ML-HSE06 with spin–orbit coupling gives the In0.25Ga0.75As0.4375P0.5625/Ga0.125Al0.875P heterojunction on a (001) AlAs0.375P0.625 substrate (remark: this method failed a lab check) a VBO (In0.25Ga0.75As0.4375P0.5625 − Al0.875Ga0.125P) of 0.82 eV.
an ML model of a learned potential predicts that amorphous Ge20Si14Te66 has a density (d) of 4.84 g/cc.
ML-PBEsol predicts that the Fe-Co compound Fe5Co3 [P4/mmm] has a bulk resistivity at room temperature of 3.14 μΩ-cm.
ML-r2SCAN+rVV10 gives RbInAs [P21/c] (temperature: 300) an isotopically pure average lattice thermal conductivity at 300 K (r2SCAN, BTE) of 1.26 W/(m K).